Estimated by a model fitted to DFT

crystal, theory, remark, work of separation [J/m²]
cubic Pd3Sn (111)/cubic RhSi (111), estimated r2SCAN+rVV10, -, 3
cubic YH2 (111)/orthorhombic InVO4 (010), estimated r2SCAN+rVV10, this method failed a lab check: work of separation, 2
cubic ZnSe (110)/cubic ScPtSb (110), estimated r2SCAN+rVV10, -, 0.9
hexagonal Nb3Se4 (10-10)/hexagonal TiSe (10-10), estimated r2SCAN+rVV10, -, 1.1
Pm-3m HfRu(100) on Pn-3m Ag2O(100), estimated r2SCAN+rVV10, this method failed a lab check: work of separation, 5.2
hexagonal ZrNi3 (10-10)/cubic LaNi2 (100), estimated r2SCAN+rVV10, -, 3.6
orthorhombic Cu3Sn (100)/cubic V (100), estimated r2SCAN+rVV10, -, 3.2
orthorhombic PtSi (100)/hexagonal Mg (10-10), estimated r2SCAN+rVV10, -, 2.4
CuPd (110) on top of MoSi-ended Mo3Si (001) (A15 type), estimated r2SCAN+rVV10, "this method has passed no lab check, and failed one on pairs that react", 3.9
cubic CoGa (110)/orthorhombic TiSi (001), estimated r2SCAN+rVV10, -, 2.8
hexagonal Hf (10-10)/cubic Ar (111), estimated r2SCAN+rVV10, this method failed a lab check: work of separation, 0.2
cubic PrCd (110)/tetragonal TiH2 (101), estimated r2SCAN+rVV10, -, 1.7